Estimates, from a fitted model

For each compound: ML-estimated band gap [electronvolts]; ML-estimated Debye temperature [K]; ML-estimated atomic volume [Å³/atom]
Ag2 Ge1 S4 Zr1, 1.7, 235, 21
Al1 Mg1 Sm1 Te4, 1.4, 196, 31
As1 Ba1 O1, 1.3, 232, 24
NiWSe4, 0.46, 217, 19.6
Bi1 Cs1 N3, 2.0, 169, 23
Li3DyS3O12, 7.4, 408, 12.3
Cs2SnCl4Br2, 3.8, 125, 33
Rb4Hg8.97Cd0.03Sb4Se12, 1.6, 123, 31
Eu2 Li12 P10 Zn7, 1.5, 423, 16.6
Al0.95Ga0.05As0.64Sb0.36, 1.7, 346, 25
Ge0.02Ni2O4Si0.98, 4.5, 673, 9.6
Cl6 Dy1 K3, 6.3, 194, 31
Cu1.49Ag0.6Zn1.06Ge0.95Se4, 1.3, 243, 22
Sn1.96Pb0.04WO5, 2.7, 223, 16.8
HfS2.82O0.18, 2.1, 257, 20
Cl3 I1 La4 O4, 5.2, 271, 21